Surrogate-model predictions

Crystal, Theory, Remark, Work of separation W_sep [J/m²]
SrMg (111)/LiRhO2 (0001) junction, ML-estimated r2SCAN+rVV10, this method failed a lab check: work of separation, 1.88
Fm-3m BaO(100) on P42/mnm CoF2(100), ML-estimated r2SCAN+rVV10, -, 0.55
SrPd2 (111)/Pd3Sn (111) junction, ML-estimated r2SCAN+rVV10, -, 2.26
ThN (100)/Ba2OTe (001) junction, ML-estimated r2SCAN+rVV10, this method failed a lab check: work of separation, 0.71